Estimates from a network trained on simulations for materials that may not exist (not calculations)

amorphous SiO2/HfO2 with an oxide layer of 50% Lu and 50% Sc | ML-r²SCAN (remark: a learned potential made the glass; this method failed a lab check; the HfO2 is largely crystalline) | Vt shift -0.188 V